Estimated by a model fitted to DFT

According to surrogate HSE06, the N_O substitutional defect in the first coordination shell of Cd on the Al sublattice in α-Al2O3 has a binding energy with the Fermi level at the conduction band's bottom of -0.71 eV.

At the ML-estimated HSE06 hybrid DFT level, vanadium migration by the interstitial mechanism in ZnTe (F-43m) (zinc-blende, charge +3) shows a migration barrier of 1.3 eV.

According to ML-predicted r2SCAN, interstitial Ta diffusion in SiC (F-43m) (3C, charge +5) has a long-range migration barrier of 3.19 eV.

At the ML-predicted HSE06 level, the Sb_C-V_C pair carrying total charge +1 in C (diamond-cubic) shows an energy barrier for diffusion (excluding formation) of 10.42 eV.

According to surrogate r2SCAN, the P interstitial in charge state 0 in GaAs (zinc-blende) has an energy barrier for diffusion (excluding formation) of 0.7 eV.

According to estimated HSE06, Hf in place of one Ga atom paired with O in place of one N atom in wurtzite GaN has a binding energy (positive if they attract) (between neutral defects) of -0.25 eV.

According to surrogate HSE06, substitutional Re on the Ga sublattice beside substitutional C on the O sublattice in beta-Ga2O3 (C2/m) (remark: shallow levels aren't counted) has a thermodynamic +6/+4 level above the valence band of 1.46 eV.

According to ML-HSE06, a complex of a N atom occupying a B site and a missing N atom in bulk hexagonal BN has a binding energy for N_B(0) + v_N(-1) → N_B–v_N(-1) of 3.28 eV.